Estimated by a model fitted to DFT

We ran estimated HSE on C on O's site next to a vacancy of Si in alpha-quartz SiO2 (P3221) and found that its E$_{b}$ (neutral pair from neutral constituents, positive if bound) is 6.77 eV.
When Be$_\text{i}$-In$_\text{Hf}$ in ferroelectric orthorhombic HfO$_{2}$ is calculated with surrogate HSE, the E$_{b}$ (In$_\text{Hf}$[-1] + Be$_\text{i}$[+2] → (In$_\text{Hf}$–Be$_\text{i}$)[+1], positive if bound) is 0.69 eV.
We ran estimated HSE on Cl$_\text{i}$-F$_\text{O}$ in wurtzite BeO and found that its E$_{b}$ (Fermi level at the valence band maximum, positive if bound) is -0.82 eV.
We ran surrogate HSE on Ag on Sn's site next to I on O's site in rutile SnO2 (P42/mnm) and found that its E$_{b}$ (neutral pair from neutral constituents, positive if bound) is 4.26 eV.
When a vacancy of Ga next to a vacancy of Ga in β-Ga2O3 (C2/m) is calculated with ML-HSE, the E$_{b}$ (V$_\text{Ga}$[+1] + V$_\text{Ga}$[+1] → (V$_\text{Ga}$–V$_\text{Ga}$)[+2], positive if bound) is 0.78 eV.
We ran ML-HSE on Ca on Hf's site next to Li on Zr's site in HfZrO4 (Pc) (an ordered alloy) and found that its E$_{b}$ (Ca$_\text{Hf}$[0] + Li$_\text{Zr}$[0] → (Ca$_\text{Hf}$–Li$_\text{Zr}$)[0], positive if bound) is 1.35 eV.
We ran ML-HSE on Sc$_\text{In}$-Al$_\text{Ga}$ in monoclinic InGaZnO$_{4}$ (P2/m, No. 10) (an ordered alloy) and found that its E$_{b}$ (Fermi level in the middle of the gap, positive if bound) is 0.01 eV.
We ran estimated HSE on V$_\text{O}$-As$_\text{Sc}$ in cubic Sc$_{2}$O$_{3}$ (Ia-3, No. 206) and found that its E$_{b}$ (As$_\text{Sc}$[-2] + V$_\text{O}$[-1] + e⁻ → (As$_\text{Sc}$–V$_\text{O}$)[-4], positive if bound) is 2.54 eV.
We ran ML-HSE on V$_\text{C}$-Ag$_\text{C}$ in 4H-SiC and found that its E$_{b}$ (Ag$_\text{C}$[-2] + V$_\text{C}$[0] → (Ag$_\text{C}$–V$_\text{C}$)[-2], positive if bound) is 3 eV.
When Mg$_\text{Cd}$-Ag$_\text{Cd}$ in sphalerite-type CdTe is calculated with surrogate HSE, the E$_{b}$ (Ag$_\text{Cd}$[-1] + Mg$_\text{Cd}$[0] → (Ag$_\text{Cd}$–Mg$_\text{Cd}$)[-1], positive if bound) is 0.03 eV.
We ran surrogate HSE on Li$_\text{i}$-Be$_\text{Zr}$ in monoclinic ZrO$_{2}$ (P2$_{1}$/c, No. 14) and found that its E$_{b}$ (Fermi level at the host's own trapped hole's level, positive if bound) is 0.78 eV.
When Be$_\text{i}$-Nb$_\text{Al}$ in wurtzite AlN is calculated with ML-HSE, the E$_{b}$ (Fermi level at the conduction band minimum, positive if bound) is 1.49 eV.
When K$_\text{i}$-V$_\text{Se}$ in 2H-WSe$_{2}$ (P6$_{3}$/mmc, No. 194) is calculated with estimated HSE, the E$_{b}$ (V$_\text{Se}$[0] + K$_\text{i}$[+1] → (V$_\text{Se}$–K$_\text{i}$)[+1], positive if bound) is 0.4 eV.
We ran ML-predicted HSE on Na$_\text{i}$-Ba$_\text{In}$ in bixbyite In$_{2}$O$_{3}$ and found that its E$_{b}$ (neutral pair from neutral constituents, positive if bound) is 2.36 eV.
We ran ML-HSE on In$_\text{Si}$-Cl$_\text{N}$ in sinoite (Si$_{2}$N$_{2}$O) and found that its E$_{b}$ (Fermi level at the conduction band minimum, positive if bound) is -0.44 eV.
When Ti$_\text{Mg}$-S$_\text{O}$ in rock salt MgO is calculated with ML-HSE, the E$_{b}$ (S$_\text{O}$[0] + Ti$_\text{Mg}$[+1] → (S$_\text{O}$–Ti$_\text{Mg}$)[+1], positive if bound) is 0.36 eV.
When C on O's site next to Li on Ce's site in ceria (CeO2) (Fm-3m) is calculated with ML-HSE, the E$_{b}$ (neutral pair from neutral constituents, positive if bound) is 5.96 eV.
We ran ML-estimated HSE on Na$_\text{i}$-Ge$_\text{Zn}$ in zinc blende ZnTe and found that its E$_{b}$ (Ge$_\text{Zn}$[0] + Na$_\text{i}$[+1] → (Ge$_\text{Zn}$–Na$_\text{i}$)[+1], positive if bound) is 0.24 eV.
We ran ML-HSE on Co$_\text{i}$-Ag$_\text{Si}$ in c-Si and found that its E$_{b}$ (Ag$_\text{Si}$[-1] + Co$_\text{i}$[+1] → (Ag$_\text{Si}$–Co$_\text{i}$)[0], positive if bound) is 1.1 eV.
We ran ML-HSE on Fe on Al's site next to a vacancy of O in α-Al2O3 (R-3c) and found that its E$_{b}$ (Fe$_\text{Al}$[0] + V$_\text{O}$[0] → (Fe$_\text{Al}$–V$_\text{O}$)[0], positive if bound) is 1.69 eV.
We ran surrogate HSE on N on O's site next to Te on O's site in alpha-quartz GeO2 (P3121) and found that its E$_{b}$ (N$_\text{O}$[0] + Te$_\text{O}$[+1] → (N$_\text{O}$–Te$_\text{O}$)[+1], positive if bound) is 1.77 eV.
When Hf on La's site next to interstitial C in hexagonal La2O3 (P-3m1) is calculated with surrogate HSE, the E$_{b}$ (Hf$_\text{La}$[+1] + C$_\text{i}$[+2] → (Hf$_\text{La}$–C$_\text{i}$)[+3], positive if bound) is 0.71 eV.
We ran surrogate HSE on N$_\text{O}$-N$_\text{O}$ in bixbyite Y$_{2}$O$_{3}$ and found that its E$_{b}$ (N$_\text{O}$[0] + N$_\text{O}$[+2] → (N$_\text{O}$–N$_\text{O}$)[+2], positive if bound) is 2.8 eV.
We ran estimated HSE on Fe$_\text{i}$-C$_\text{N}$ in hexagonal BN and found that its E$_{b}$ (Fermi level at the valence band maximum, positive if bound) is 1.45 eV.